{"compound": "zinc tin fluoride (Zn2SnF6)", "space_group": "P-31m, no. 162", "system": "at 300 K", "method": "ML-r²SCAN", "isotopically pure lattice thermal conductivity [W/(m K)]": 1.69}